Formula & Symmetry & Method & Single-crystal elastic constant C44 [GPa] \\
\hline
Ti3Mn4Ni5Au3 & P-4m2 & ML-DFT-r2SCAN & 83.9 \\
CuIn2Se4 & P-42m & ML-r²SCAN+rVV10 & 20.1 \\